Surrogate-model predictions

Q: What does ML-r2SCAN+rVV10 give for SnS₂(0001) grown on BaF₂(111)?
A: The work of separation is 0.26 J/m².